Task: estimate the ML model of the study of a defect (r2SCAN, against HSE06's band edges) result for Y at an interstitial site (Y_i) in ordered Sr0.25Ca0.75O (Pm-3m, No. 221) (remark: further charges may be stable).
Answer: defect's formation energy in mid-gap, under the growth that favours it 3.34 eV